Estimates, from a fitted model

Columns: ML-estimated modulus of compression [GPa]; ML-estimated thermal conductivity [W m⁻¹ K⁻¹]; ML-estimated enthalpy of formation [eV/atom]
ClN3 7.1 2.6 0.56
tantalum hydride (TaH2) 185 39 -0.16
chromium gallium carbide (Cr2Ga2C) 135 7.8 -0.17
sodium nickel fluoride (Na2NiF4) 59 3.4 -2.70
Ni1.04Si1.8528Ge0.0772 151 39 -0.31
Si2NiH2O4 33.1 4.1 -1.94
Im-3 CeAs0.8Ru3.2Sb12 93 1.9 -0.34
AgO4Li 45.9 3.9 -0.57